the MoGe2(100)/Sr3Ti2O7(001) interface was studied in ML-r2SCAN+rVV10 with HSE06 band edges (remark: this method failed a lab check), where its ΦBn equals 0.6 eV. Within ML-r2SCAN+rVV10 with HSE06 band edges, Pm-3m AuZn(110) on I-4 Hg2GeSe4(001), fit 2 (remark: this method failed a lab check) is found to have a ΦBn of 0.0 eV. Within ML-r2SCAN+rVV10 with HSE06 band edges, the HoAs(100)/KYS2(0001) interface, fit 4 (remark: this method failed a lab check; 4f levels left out) is found to have a ΦBn of 3.0 eV. Fm-3m Rh(110) on Fm-3m GeTe(110) was studied in ML-r2SCAN+rVV10 with HSE06 band edges (remark: this method failed a lab check), where its ΦBn equals 0.4 eV. Within ML-r2SCAN+rVV10 with HSE06 band edges, the Fe3Si(110)/NaBr(110) interface, fit 2 (remark: this method failed a lab check) is found to have a ΦBn of 1.7 eV. the W5Si3(110)/YCuS2(100) interface was studied in ML-r2SCAN+rVV10 with HSE06 band edges (remark: this method failed a lab check), where its ΦBn equals 0.9 eV. Within ML-r2SCAN+rVV10 with HSE06 band edges, the TiN(100)/TlI(010) interface (remark: this method failed a lab check) is found to have a ΦBn of -0.1 eV. Pm-3m ScPt3(111) on Fm-3m CaF2(111), fit 3 was studied in ML-r2SCAN+rVV10 with HSE06 band edges (remark: this method failed a lab check), where its ΦBn equals 3.5 eV. Within ML-r2SCAN+rVV10 with HSE06 band edges, the monoclinic MoO2(010)/Bi2MoO6(110) interface (remark: this method failed a lab check) is found to have a ΦBn of 0.6 eV. Within ML-r2SCAN+rVV10 with HSE06 band edges, the PdSb2(100)/ZnO(10-10) interface (remark: this method failed a lab check) is found to have a ΦBn of 0.2 eV. P-3m1 Ag2F(10-10) on P63mc AlN(10-10) was studied in ML-r2SCAN+rVV10 with HSE06 band edges (remark: this method failed a lab check), where its ΦBn equals 3.9 eV. Within ML-r2SCAN+rVV10 with HSE06 band edges, Cmc21 WP2(111) on Fm-3m LiI(100) (remark: this method failed a lab check) is found to have a ΦBn of 3.2 eV. Within ML-r2SCAN+rVV10 with HSE06 band edges, the TaO2(100)/Sc2O3(110) interface (remark: this method failed a lab check) is found to have a ΦBn of 1.4 eV. P6/mmm YSi2(10-11) on Fm-3m SnTe(110) was studied in ML-r2SCAN+rVV10 with HSE06 band edges (remark: this method failed a lab check), where its ΦBn equals 0.2 eV. the LaBi(100)/SrCN2(01-12) interface was studied in ML-r2SCAN+rVV10 with HSE06 band edges (remark: this method failed a lab check), where its ΦBn equals 1.7 eV. Within ML-r2SCAN+rVV10 with HSE06 band edges, the NiSi2(110)/LaOS(111) interface (remark: this method failed a lab check) is found to have a ΦBn of 2.0 eV. the Mo3B2(100)/Bi2Se3O10(110) interface was studied in ML-r2SCAN+rVV10 with HSE06 band edges (remark: this method failed a lab check), where its ΦBn equals 1.7 eV. Within ML-r2SCAN+rVV10 with HSE06 band edges, P63/mmc AuSn(0001) on R-3m Sb2Te2Se(0001) (remark: this method failed a lab check) is found to have a ΦBn of -0.3 eV. Within ML-r2SCAN+rVV10 with HSE06 band edges, P-62m TaN(10-11) on Ia-3 In2O3(100) (remark: this method failed a lab check) is found to have a ΦBn of -0.4 eV. Within ML-r2SCAN+rVV10 with HSE06 band edges, the rock-salt NbN(100)/CaF2(111) interface (remark: this method failed a lab check) is found to have a ΦBn of 2.2 eV. the TbAs(100)/BaMg2Sb2(0001) interface was studied in ML-r2SCAN+rVV10 with HSE06 band edges (remark: this method failed a lab check; 4f levels left out), where its ΦBn equals 0.8 eV. Within ML-r2SCAN+rVV10 with HSE06 band edges, C2/m CuAl(10-1) on P63/m Si3N4(0001), fit 2 (remark: this method failed a lab check) is found to have a ΦBn of 3.9 eV. Within ML-r2SCAN+rVV10 with HSE06 band edges, the CoSi(111)/Ba3GeO(010) interface (remark: this method failed a lab check) is found to have a ΦBn of 0.7 eV. Within ML-r2SCAN+rVV10 with HSE06 band edges, Fd-3m HfMo2(110) on Pm-3m PbTiO3(110), fit 4 (remark: this method failed a lab check) is found to have a ΦBn of 0.2 eV. Within ML-r2SCAN+rVV10 with HSE06 band edges, P-3m1 ZrTe2(0001) on P4/nmm AgLaOS(001), fit 4 (remark: this method failed a lab check) is found to have a ΦBn of 2.3 eV. the Pt(111)/ZnSnP2(110) interface was studied in ML-r2SCAN+rVV10 with HSE06 band edges (remark: this method failed a lab check), where its ΦBn equals 0.8 eV. Within ML-r2SCAN+rVV10 with HSE06 band edges, the Pt(110)/Mg2NF(001) interface (remark: this method failed a lab check) is found to have a ΦBn of 2.0 eV. the Nb(110)/ZrMo2O8(001) interface was studied in ML-r2SCAN+rVV10 with HSE06 band edges (remark: this method failed a lab check), where its ΦBn equals 0.4 eV. Pm-3m VRh3(110) on Fm-3m ScN(100) was studied in ML-r2SCAN+rVV10 with HSE06 band edges (remark: this method failed a lab check), where its ΦBn equals 0.0 eV. the WC(11-20)/rhombohedral GeTe(11-20) interface was studied in ML-r2SCAN+rVV10 with HSE06 band edges (remark: this method failed a lab check), where its ΦBn equals 0.6 eV. Within ML-r2SCAN+rVV10 with HSE06 band edges, the Ru2Si(001)/rhombohedral GeTe(11-20) interface (remark: this method failed a lab check) is found to have a ΦBn of 0.6 eV. Within ML-r2SCAN+rVV10 with HSE06 band edges, the WC(10-10)/cubic CdSe(110) interface (remark: this method failed a lab check) is found to have a ΦBn of -0.2 eV.